Learned estimates of DFT results for real and hypothetical materials (not simulated directly).

We ran ML-r²SCAN on Na3La2CeRh12 [F-43m] and found that its spin polarization ratio at the Fermi energy (absolute value) is 12.1 %.
We ran ML-r²SCAN on Ca2Si3 [Cmce] and found that its σ_abs/V for a small spherical nanoparticle in water at λ = 700–1350 nm is 7.42 μm²/μm³.
When Ga5Mo11 [P4/mmm] is calculated with ML-r²SCAN, the modulus of elasticity in tension is 268 GPa.
We ran ML-r²SCAN on La5Mg [P4/mmm] and found that its C33 is 34 GPa.
When Sr3PbV12O32 [C2/m] is calculated with ML-r²SCAN, the me* (DOS) is 7.7 m_e.
When KGaSbH [P3m1] is calculated with ML-r²SCAN, the vibrational Helmholtz energy A_vib at 50 K is 61.3 meV per atom.
We ran ML-r²SCAN on Nd2CaTiO6 [R-3c] and found that its vibrational Helmholtz energy A_vib at 600 K is -67 meV per atom.
We ran ML-r²SCAN on Zr8Sc3Cr3Bi4 [P-62m] and found that its density of states at the Fermi energy is 0.539 per eV per atom.
When SrRhBi2 [P4/nmm] is calculated with ML-r²SCAN, the ħω_p,min is 1.28 eV.
We ran ML-r²SCAN on KIn3Cr2O8(OH)6 [R-3m] and found that its electronic contribution to the polarizability is 30.8 Å³ per formula unit.
We ran ML-r2SCAN+rVV10 on La18Mn6P3Pd7 [C2/m] and found that its reflectivity at the dip is 41.4 %.
We ran ML-r2SCAN+U on CaCoO3 [Pnma] and found that its widest gap in the phonon density of states is 25 cm-1.